ScVC2 in R-3m by ML-r²SCAN, quasi-harmonic to first order → mean linear thermal expansion at 300 K by r2SCAN 8.0 10⁻⁶/K
Pd9Bi2Te in P4/mmm by ML-r²SCAN, quasi-harmonic to first order → mean linear thermal expansion at 300 K by r2SCAN 16.0 10⁻⁶/K
Y3Sn2S in Immm by ML-r²SCAN, quasi-harmonic to first order → mean linear thermal expansion at 300 K by r2SCAN 11.2 10⁻⁶/K
Zr2Ta3Ti3Ge3N6 in P4/mmm by ML-r²SCAN → mean linear thermal expansion at 300 K 7.8 ppm/K
AlTaO3 in Pca21 by ML-r²SCAN, quasi-harmonic to first order → mean linear thermal expansion at 300 K by r2SCAN 2.8 10⁻⁶/K
Ba4Na6Sc4O15 in P-3m1 by ML-r²SCAN, quasi-harmonic to first order → mean linear thermal expansion at 300 K by r2SCAN 15.6 10⁻⁶/K
ordered inverse spinel MgIn2O4 in P4122 by ML-r²SCAN → mean linear thermal expansion at 300 K 6.1 ppm/K
Ca3Al2N4 in P212121 by ML-r²SCAN → mean linear thermal expansion at 300 K 8.4 ppm/K
CuZn2GaSe4 in I-42m by ML-r²SCAN, quasi-harmonic to first order → mean linear thermal expansion at 300 K by r2SCAN 9.1 10⁻⁶/K
PbTaN2 in P63/mmc by ML-r²SCAN, quasi-harmonic to first order → mean linear thermal expansion at 300 K by r2SCAN 8.7 10⁻⁶/K
scheelite-type KIO4 by ML-r²SCAN, quasi-harmonic to first order → mean linear thermal expansion at 300 K by r2SCAN 27.0 10⁻⁶/K
Sr2Y3Zr7SbO23 in R-3 by ML-r²SCAN → mean linear thermal expansion at 300 K 8.1 ppm/K